Rough figures, taken from calculations and perturbed at random

{"compound": "zinc-blende SiGe", "system": "B substituting for Si in the first coordination shell of an empty Si lattice site, an ordered alloy", "method": "approximate HSE06", "remark": "B_Si–v_Si(+1) can rearrange into a lower defect; B_Si–v_Si can rearrange into a lower defect; B_Si(-1) can rearrange into a lower defect", "binding energy for E_F pinned at the valence band's top [eV]": 0.4}
{"compound": "HfZrO4", "space_group": "Pc", "system": "nearest-neighbour configuration of Ga occupying one Hf site and the Mg-on-Hf substitution, an ordered alloy", "method": "approximate HSE06", "remark": "the host may rearrange around Ga_Hf–Mg_Hf(-1); the host may rearrange around Mg_Hf(0)", "charge-conserving binding energy for Ga_Hf(-1) + Mg_Hf(0) → Ga_Hf–Mg_Hf(-1) [eV]": 0.65}
{"compound": "wurtzite GaN", "space_group": "P63mc", "system": "nearest-neighbour configuration of the N interstitial and one N atom in an interstitial position", "method": "approximate HSE06", "Fermi-level-dependent binding energy at mid-gap [eV]": 1.32}
{"compound": "MgO", "space_group": "Fm-3m", "system": "1NN complex of substitutional Ga on the Mg site with F at a site normally held by O", "method": "approximate HSE06", "binding energy associated with F_O(+1) + Ga_Mg(+1) → F_O–Ga_Mg(+2) [eV]": -0.49}
{"compound": "alpha-Ge", "system": "Al at a site normally held by Ge with the Li_i defect as its nearest neighbour", "method": "approximate HSE06", "neutral-state association energy [eV]": 1.29}
{"compound": "corundum (Al2O3)", "system": "substitutional Y on the Al site immediately neighbouring Ti on the Al sublattice", "method": "approximate HSE06", "binding energy (positive if they attract) (Ti_Al(-1) + Y_Al(0) + e⁻ → Ti_Al–Y_Al(-2)) [eV]": 0.4}
{"compound": "bulk hexagonal BN", "system": "H_i interstitial beside nitrogen replacing a boron atom", "method": "approximate HSE06", "remark": "the host may rearrange around N_B–H_i(-1)", "reaction energy gain for N_B(0) + H_i(-1) → N_B–H_i(-1) [eV]": 1.21}
{"compound": "hexagonal La2O3", "system": "F_O substitutional defect directly beside the Al-on-La substitution", "method": "approximate HSE06", "remark": "a level of Al_La–F_O(-1) may be missing; a level of F_O(0) may be missing", "binding energy (attraction positive) for Al_La(-1) + F_O(0) → Al_La–F_O(-1) [eV]": -0.01}
{"compound": "4H-SiC", "system": "B on C's site next to Ge on Si's site", "method": "approximate HSE06", "neutral binding energy [eV]": 0.18}
{"compound": "baddeleyite-type HfO2", "system": "Sc_Hf substitutional defect directly beside one N atom in place of a host O atom", "method": "approximate HSE06", "E_B (neutral) [eV]": 1.32}
{"compound": "zinc-blende InP", "system": "Be_In-Zn_In complex", "method": "approximate HSE06", "remark": "the host may rearrange around Be_In–Zn_In(0)", "binding energy evaluated at the valence band's top [eV]": 0.39}
{"compound": "hexagonal GeO2", "system": "first-neighbour pair formed by Al occupying one Ge site and Al substituting for Ge", "method": "approximate HSE06", "remark": "the host may rearrange around Al_Ge–Al_Ge(+1); a lower state of Al_Ge–Al_Ge(+1) may be missing", "complex binding energy, Al_Ge(0) + Al_Ge(+1) → Al_Ge–Al_Ge(+1) [eV]": 1.59}
{"compound": "wurtzite AlN", "system": "Be at a site normally held by Al with the Ca_Al substitutional defect as its nearest neighbour", "method": "approximate HSE06", "pair binding energy (Be_Al(-1) + Ca_Al(-1) → Be_Al–Ca_Al(-2)) [eV]": -0.48}
{"compound": "monoclinic ZrO2", "space_group": "P21/c", "system": "Hf on Zr's site next to Si on Zr's site", "method": "approximate HSE06", "binding energy (positive if they attract) (Fermi level at the host's own trapped hole's level) [eV]": -0.14}
{"compound": "rhombohedral LaAlO3", "system": "vacancy left by a missing Al atom paired with Ca on the La sublattice at nearest-neighbour distance", "method": "approximate HSE06", "remark": "the host may rearrange around Ca_La–v_Al(+1); a lower state of Ca_La–v_Al(+1) may be missing; the host may rearrange around v_Al(+2); a lower state of v_Al(+2) may be missing", "binding energy when E_F lies at the valence band's top [eV]": 1.26}
{"compound": "β-Ga2O3", "system": "S at a site normally held by O in the first coordination shell of substitutional Fe on the Ga site", "method": "approximate HSE06", "energy released by the reaction Fe_Ga(0) + S_O(0) → Fe_Ga–S_O(0) [eV]": 0.44}
{"compound": "2H-MoS2", "system": "F_S-V_S complex", "method": "approximate HSE06", "association energy for F_S(0) + v_S(0) → F_S–v_S(0) [eV]": -0.31}
{"compound": "diamond", "system": "1NN complex of Mg at a site normally held by C with a single B atom replacing C", "method": "approximate HSE06", "binding energy (positive if they attract) (between neutral defects) [eV]": 2.82}
{"compound": "wurtzite BeO", "space_group": "P63mc", "system": "nearest-neighbor pair of a vacant O site and F at an O site", "method": "approximate HSE06", "binding energy associated with F_O(-1) + v_O(0) → F_O–v_O(-1) [eV]": 1.47}
{"compound": "hafnon (HfSiO4)", "system": "La_Hf-Si_Hf pair", "method": "approximate HSE06", "binding energy of the complex formed via La_Hf(-1) + Si_Hf(-2) → La_Hf–Si_Hf(-3) [eV]": -0.64}